{"formula": "Y₂HgCS₂", "sg": "P3̄m1, #164", "case": "(0001) slab", "xc": "ML-r2SCAN", "ionization potential (IP) [eV]": 6.12}
{"formula": "GeS₂ (germanium disulfide)", "sg": "Fd3̄m, #227", "case": "(111) slab", "xc": "ML-r²SCAN+rVV10", "ionization potential (IP) [eV]": 5.98}
{"formula": "Sr₃Sn₂Se₅", "sg": "P1, #1", "case": "(100) slab", "xc": "ML-r²SCAN+rVV10", "ionization potential (IP) [eV]": 4.49}
{"formula": "La₂Mg₂Te₅", "sg": "Pmc2₁, #26", "case": "(010) slab", "xc": "ML-r²SCAN+rVV10", "ionization potential (IP) [eV]": 5.25}
{"formula": "Ga₂Si₂NiGeP₄", "sg": "P2₁/c, #14", "case": "(010) slab", "xc": "ML-r²SCAN+rVV10", "ionization potential (IP) [eV]": 5.11}
{"formula": "Tl₂TiF₆", "sg": "P6₃mc, #186", "case": "(0001) slab", "xc": "ML-r²SCAN+rVV10", "ionization potential (IP) [eV]": 7.49}
{"formula": "Ag3AsS4", "sg": "P-43n", "case": "(110) surface", "xc": "ML-r2SCAN", "ionization potential (IP) [eV]": 5.64}
{"formula": "ScIn₃S₆", "sg": "P2₁/m, #11", "case": "(101) slab", "xc": "ML-r²SCAN+rVV10", "ionization potential (IP) [eV]": 6.25}
{"formula": "CsGaO₃", "sg": "P2₁/c, #14", "case": "(121̄) slab", "xc": "ML-r2SCAN", "ionization potential (IP) [eV]": 4.64}
{"formula": "AlNi₃BiMo₂O₁₃", "sg": "I4̄2m, #121", "case": "(110) slab", "xc": "ML-r2SCAN", "ionization potential (IP) [eV]": 7.04}
{"formula": "LiMg₂ScO₄", "sg": "Cmmm, #65", "case": "(021) slab", "xc": "ML-r2SCAN", "ionization potential (IP) [eV]": 5.29}
{"formula": "KSrSnTaO₆", "sg": "F4̄3m, #216", "case": "(110) slab", "xc": "ML-r2SCAN", "ionization potential (IP) [eV]": 6.31}